crystal  method  remark  ΔE_form [eV/atom]
amorphous Sb47Mg44Al9 oxide  ML-r2SCAN meta-GGA  a learned potential made the glass  -2.36